ML estimates for known or invented materials:

Calculations on K2CuCl3 (space group Pnma) with ML-r2SCAN+rVV10 yield a vib. free energy (1000 K) of -454 meV atom⁻¹.
Calculations on Na6MgGeP11 (space group P1) with ML-r2SCAN yield a vib. free energy (1000 K) of -350 meV atom⁻¹.
Calculations on Mn8In8H5F35 (space group P2/m) with ML-r2SCAN yield a vib. free energy (1000 K) of -281 meV atom⁻¹.
With ML-r2SCAN+rVV10, we obtain for K2Te (space group P-6m2) a vib. free energy (1000 K) of -551 meV atom⁻¹.
Calculations on Zn2InPSe2 (space group Imm2) with ML-r2SCAN+rVV10 yield a vib. free energy (1000 K) of -405 meV atom⁻¹.
Calculations on LiAl2Ga4SnAuO12 (space group C2/m) with ML-r2SCAN yield a vib. free energy (1000 K) of -184 meV atom⁻¹.
With ML-r2SCAN, we obtain for Zr7Sc16SnTe4Se35 (space group P21/c) a vib. free energy (1000 K) of -423 meV atom⁻¹.
With ML-r2SCAN+rVV10, we obtain for SrCaSe2 (space group P63/mmc) a vib. free energy (1000 K) of -436 meV atom⁻¹.
Calculations on NbCrSi (space group P-62m) with ML-r2SCAN yield a vib. free energy (1000 K) of -281 meV atom⁻¹.
With ML-r2SCAN+rVV10, we obtain for CoNi3H24C16O24 (space group P21/c) a vib. free energy (1000 K) of 5 meV atom⁻¹.
With ML-r2SCAN, we obtain for Mg3Te2S (space group Immm) a vib. free energy (1000 K) of -408 meV atom⁻¹.
With ML-r2SCAN+U, we obtain for Hf3Zr3B2F30 (space group Cmmm) a vib. free energy (1000 K) of -258 meV atom⁻¹.
With ML-r2SCAN, we obtain for mullite-type Al5O6(BO3) a vib. free energy (1000 K) of -100 meV atom⁻¹.
With ML-r2SCAN+rVV10, we obtain for Th2P2Se6 (space group P21/c) a vib. free energy (1000 K) of -431 meV atom⁻¹.
With ML-r2SCAN, we obtain for Sr(SCO)2 (space group C2/c) a vib. free energy (1000 K) of -240 meV atom⁻¹.
With ML-r2SCAN, we obtain for LiInS2 (space group I-42d) a vib. free energy (1000 K) of -331 meV atom⁻¹.